- C10H17NO3S (P-1, #2), oxygen monovacancy (VO): ML-DD-RSH-CAM (remark: further charges may be stable) trap level E_t − E_v (0/-1) 6.28 eV